## SnS2(0001) (P-3m1)/CuI(110) (F-43m)
ML-r²SCAN+rVV10 results
remark: this method failed a lab check
work per unit area to separate the interface into two free surfaces: 0.14 J/m2